PbAsCs2 in Pmmm, orthorhombic | ML-r²SCAN+rVV10 | formation energy with spin-orbit coupling -0.5 eV/atom
Mn3CrNi4As8 in P2/m | ML-r²SCAN | elastic constant (C11) 167 GPa
La6CoNiCu2 in P-3m1 | ML-r²SCAN | interband ε2 (5 eV) 5.2
barium bismuth oxide (Ba2Bi2O5) in Pnma, orthorhombic | ML-r²SCAN | electron density of states mass 1.4 m_e